Note: every value here is a machine-learned estimate of the named method's result; none was calculated or measured. Some random noise has been added.

Based on surrogate HSE06, the neutral-state binding energy for a pair of adjacent defects in rutile TiO2 comprising the Sc_i defect and the Sn_Ti substitutional defect is estimated at 0.3 eV.
[surrogate HSE06] The neutral complex binding energy for the nearest-neighbour pair of a single Pt atom replacing Ga and Pt substituting for Ga in GaSb (F-43m) is 0.2 eV.
Next is a pair of adjacent defects in SiC (P63mc) comprising one Ru atom in place of a host Si atom and Li on the Si sublattice, where surrogate HSE06 puts the neutral-pair binding energy (positive when the pair is more stable than its separate neutral parts) at 1.6 eV.
With exchange and correlation described by surrogate HSE06, the defect-pair binding energy (all species neutral, positive for attraction) for the Ti_Zr substitutional defect directly beside the Nb_i defect in zircon, ZrSiO4 is about 2.18 eV.
Surrogate HSE06 defect binding energy (pair and separate parts all uncharged, positive means bound) for one P atom in place of a host Te atom and the As-on-Te substitution in adjacent positions in the CdTe lattice: -0.2 eV.
This section concerns the 1NN complex of the Al adatom with the Ag adatom in monolayer WS2, whose pairing energy (isolated neutral defects minus neutral pair, positive if bound) in surrogate HSE06 is 1.6 eV.
We report the surrogate HSE06 pair binding energy for interstitial Ni next to an extra O atom between lattice sites in In2O3 (Ia-3) (remark: all defects neutral) as 2.4 eV.
